Estimated by a model fitted to DFT

Q: What does ML-r2SCAN+rVV10 give for I4_1md NbP (001)/I-42d AgAlSe2 (101) (remark: this method failed a lab check: work of separation)?
A: The ideal work of separation (W_sep) is 2.21 J m-2.